However they are worded, all statements below give machine-learned estimates of the named method's results, not calculations or measurements. Some random noise has been added.

Going by estimated r2SCAN, the interfacial work of separation (both surfaces relaxed, impurity retained by the one that binds it more strongly) for Na(110)/rock salt-type TaN(001) with Mg impurities at 4.3e14 cm⁻² between film and substrate (remark: not checked against measurements) should be about 0.8 J/m².
Applied to a single Co interstitial at the interface of amorphous Zr0.9Al0.1O1.95 on Si(001) (remark: an idealized interface; a learned potential made the glass), estimated r2SCAN gives the segregation energy (final minus initial energy as the dopant leaves the semiconductor interior for the best interface site) as about -0.1 eV.
The solute segregation energy (energy with the dopant at its preferred interface site less that with it in the semiconductor) obtained with estimated r2SCAN for the Nb_i defect at the buried interface of HfW2-covered Si(110) (remark: an idealized interface) is about -2.7 eV.
The estimated r2SCAN+rVV10 data give the impurity-modified work of separation for Cu(111) on LiF(110) (rock salt structure) with N at an areal density of 6.3 nm^-2 between them (remark: this method failed a lab check: a work of adhesion's change between two substrates) as 0.42 J/m2.
